# Machine-learning estimates

Ca2Ta2O7 [C2/m, No. 12], at a temperature of 300 K
functional: ML-r2SCAN meta-GGA
isotopically pure lattice thermal conductivity: 4.9 W/(m K)

Ca2Ir2InGa3 [Cm], (001) surface
functional: ML-r2SCAN meta-GGA
specific surface energy: 0.95 J/m^2

NaMgBi [P-62m, No. 189]
functional: ML-r2SCAN+rVV10
valence-band hole effective mass: 0.35 mₑ

amorphous Lu2O3/Al2O3-doped La2O3 (8 mol% Lu2O3 and 7 mol% Al2O3)
functional: ML-r2SCAN+rVV10
remark: a learned potential made the glass
gravimetric density: 6.28 g/cm^3